# Predictions of a model fitted to DFT for real and hypothetical materials (not calculations)

- glassy Hf0.55Y0.37Mg0.08O0.96N0.517: ML-r2SCAN with HSE06's shift (remark: a learned potential made the glass; this method failed a lab check) estimated Tauc band gap 3.55 eV
- InGeSnP (Pmn21): ML-r2SCAN+rVV10 static dielectric constant ε0 16.0
- TlAg3In6MnTe13 (P1), (101) facet: ML-r2SCAN+rVV10 surface formation energy 0.40 J m⁻²
- amorphous Si79Al18Ti3 oxide: ML-r²SCAN (remark: a learned potential made the glass) E_form -2.94 eV per atom
- glassy Si0.71Mg0.29O1.489N0.147: ML-r²SCAN (remark: a learned potential made the glass) estimated Eg including tail states 3.83 eV
- Zr (Im-3m), dilute Sn solute: ML-r²SCAN E_sol relative to the pure solute element -1.39 eV
- Hf2Ta7MnIn2N17 (P-1), (11-2) surface, from the bulk band edges: ML-r²SCAN VBM depth below vacuum 4.90 eV
- SrCaNi(AsO4)2 (P-1), (01-1) facet: ML-r2SCAN+U VBM depth below vacuum 6.98 eV
- BaPt3Si2 (C2/m): ML-r²SCAN enthalpy of formation -0.88 eV per atom
- SnPb6Se8 (R-3): ML-r2SCAN+rVV10 estimated E_gap 0.69 eV
- Y3Ni2B12Mo2 (P-3m1): ML-r2SCAN+rVV10 modulus of rigidity (G) 178 GPa
- Ba2CaTe3 (P-3m1), point defect K_{Ba}: ML-r2SCAN+rVV10 with HSE06 band edges (remark: further charges may be stable) ε(0/1-) − Ev 0.15 eV
- crystalline Tl3MoN4/HfO2 interface: ML-r²SCAN (remark: a learned potential made the glass; this method failed a lab check) gate electrode EWF 4.10 eV
- PdSe2 monolayer in contact with Td-WTe2: ML-r2SCAN+rVV10 unrelaxed work of adhesion 0.28 J m⁻²
- FePGe (I4mm), P and Ge on each other's sites, charge: 0: ML-r²SCAN ΔE for site exchange of a nearby atom pair 0.23 eV
- FeNb3Se6 (P6322): ML-r²SCAN bulk modulus B0 75 GPa
- LiCdInHg3Te6 (P-1): ML-HSE estimated E_gap 1.08 eV
- Bi7Ta3O18 (P1), (1-12) facet: ML-r²SCAN VBM depth below vacuum 5.70 eV
- Ti2Cd4SiO10 (R-3m), evaluated at temperature T = 300 K: ML-r²SCAN lattice contribution to thermal conductivity in the isotopically pure limit 2.43 W m⁻¹ K⁻¹
- Ta2Be4V2In3C5 (Pmmm), (112) facet: ML-r²SCAN surface formation energy 1.40 J m⁻²
- AgCl(100) (Fm-3m) grown on AlInN2(010) (Pmc21) [wurtzite (10-10)], lattice match 2: ML-r2SCAN+rVV10 with HSE06 band edges valence band offset (AgCl relative to AlInN2) -0.16 eV
- AlMn/HfO2 interface: ML-r²SCAN (remark: a learned potential made the glass; this method failed a lab check) gate electrode EWF 3.52 eV
- Al3Sc(111) on WSi2(101) (molybdenum disilicide structure): ML-r2SCAN+rVV10 (remark: this method failed a lab check) work of separation 2.73 J m⁻²
- La3Al15Co3Cu2Pt (I-42m): ML-r²SCAN modulus of rigidity (G) 67 GPa
- glassy Te6Se94: ML-r2SCAN+D3 (remark: a learned potential made the glass) estimated band gap (tail states excluded) 1.54 eV
- BiOBr(001) (P4/nmm) grown on SrCaGe(001) (Pnma): ML-r2SCAN+rVV10 with HSE06 band edges valence band offset (BiOBr relative to SrCaGe) -3.20 eV
- HoWB4 (Pbam), (010) facet: ML-r²SCAN vacuum work function 4.38 eV
- La4Au9Ga24 (C2/m): ML-r²SCAN modulus of rigidity (G) 33.7 GPa
- Cs(100) (Im-3m)/TaN(100) (Fm-3m): ML-r2SCAN+rVV10 (remark: this method failed a lab check) work of separation 0.42 J m⁻²
- ZrPt3Zn2 (P-3m1): ML-r²SCAN bulk modulus B0 183 GPa
- glassy 51.1ZnO–23.9SnO2–8.7In2O3–16.3HfO2 (mol%): ML-r²SCAN (remark: a learned potential made the glass) static relative permittivity 15.7
- AlxGa1−xAs (x = 0.0625)/InxAl1−xP (x = 0.875) interface on InP(001): ML-HSE06 + SOC (remark: this method failed a lab check) conduction band offset (In0.875Al0.125P relative to Al0.0625Ga0.9375As) 0.22 eV